Surrogate-model predictions for real and hypothetical materials (not calculations):

Q: What does ML-r2SCAN give for Fe and Ge on each other's sites in Fe5Ge (space group P-3m1) (charge: 0)?
A: The E_f (close antisite pair) is 0.00 eV.

Task: estimate the ML-r2SCAN result for intermetallic TmTi2Pd9 (space group P4/mmm, no. 123) (remark: 4f levels left out).
Answer: predicted bandgap 0.00 eV

Q: What does ML-r²SCAN+rVV10 give for face-centered cubic Pd (100) deposited on face-centered cubic Au (100), fit 3 (remark: this method failed a lab check)?
A: The work of interfacial separation is 3.28 J m⁻².

Q: What does ML-r²SCAN+rVV10 give for the (21-31) surface of Ti2Ta (space group P6/mmm)?
A: The vacuum work function is 3.74 eV.

Q: What does ML-r2SCAN give for intermetallic VBi6Ga (space group P4/mmm, no. 123)?
A: The G-modulus is 13.0 GPa.

Q: What does ML-r²SCAN+rVV10 with HSE06 band edges give for Re (0001) on a zinc blende-structured SiC (110) substrate?
A: The Schottky barrier to the conduction band is 0.61 eV.

Q: What does ML-r²SCAN+rVV10 give for the zinc tin bismuth antimonide ZnSnBiSb (space group R3m, no. 160)?
A: The predicted bandgap is 0.00 eV.

Q: What does ML-r²SCAN+rVV10 with HSE06 band edges give for body-centered cubic Mo (111)/trigonal La2O2S (0001) (remark: this method failed a lab check)?
A: The Schottky barrier to the conduction band is 1.07 eV.

Task: estimate the ML-r2SCAN result for intermetallic Ba4AgIn3 (space group P4/mmm, no. 123).
Answer: formation enthalpy -0.45 eV/atom

Q: What does ML-r2SCAN give for the CuPt/a-ZrO2 interface (remark: a learned potential made the glass; this method failed a lab check)?
A: The eWF is 4.75 eV.

Task: estimate the ML-r2SCAN result for the barium nickel manganese nitride Ba2Ni2Mn2N (space group C2/m, no. 12).
Answer: plasma frequency ω_p 1.96 eV

Task: estimate the ML model of a dielectric-dependent hybrid + SOC result for the interface of NaTaO3 with PbTixGe1−xO3 (x = 0.75) grown on SrTiO3(001) (remark: this method failed a lab check).
Answer: valence band step from PbTi0.75Ge0.25O3 to NaTaO3 -1.45 eV

Q: What does ML-r²SCAN+rVV10 give for a-B–Si–Ge–Zn–O (24.9 at.% B, 6.1 at.% Si, 5 at.% Ge, 2.3 at.% Zn and 61.8 at.% O) (remark: a learned potential made the glass)?
A: The Young's modulus (Y) is 33.9 GPa.

Task: estimate the ML-r2SCAN result for Pd8Pt2Ag (space group C2/m).
Answer: predicted bandgap 0.00 eV

Task: estimate the ML-r2SCAN result for a-Ta–Al–Si–O (20 at.% Ta, 7.2 at.% Al, 4.1 at.% Si and 68.8 at.% O) (remark: a learned potential made the glass).
Answer: DC dielectric constant 12.4

Task: estimate the ML-r²SCAN with hybrid band edges result for the a-Al0.7Si0.3O0.37N0.86–monolayer WSe2 interface (remark: a learned potential made the glass; this method failed a lab check).
Answer: conduction-edge offset (Al0.7Si0.3O0.37N0.86 minus WSe2) 1.13 eV

Task: estimate the ML-r2SCAN result for a (110)-oriented surface of strontium hafnium oxide Sr2HfO4 (space group Pbam, no. 55) (from the bulk band edges).
Answer: VBM depth below vacuum 3.66 eV

Q: What does ML-r2SCAN give for an intermetallic OsFe4(001) slab (space group Fmmm, no. 69)?
A: The vacuum work function is 4.76 eV.

Q: What does ML-r²SCAN with HSE06 band edges give for Al substituting for Zn (Al_Zn) in ZnAgPS4 (space group Pna21, no. 33) (optimal growth conditions for forming the defect) (remark: further charges may be stable)?
A: The ΔH_f (E_F = E_VBM + E_g/2) is 0.87 eV.

Q: What does ML-r2SCAN give for the (111) surface of Ra9Sr3Th8O28 (space group Cmcm) (from the bulk band edges)?
A: The VBM depth below vacuum is 3.90 eV.

Task: estimate the ML-HSE06 result for Rb2SnI2Br4 (space group I4/m).
Answer: predicted bandgap 1.78 eV

Task: estimate the ML-r2SCAN result for BaAl2ThO6 (space group P4/nbm).
Answer: formation enthalpy -3.53 eV/atom

Task: estimate the ML-r²SCAN+rVV10 with HSE06 band edges result for P63/mmc Zn(0001) on R-3c Cr2O3(01-12) (remark: this method failed a lab check).
Answer: Schottky barrier to the conduction band 1.70 eV

Q: What does ML-r²SCAN+rVV10 give for monolayer GeS in contact with graphite?
A: The W_ad (unrelaxed) is 0.33 J m⁻².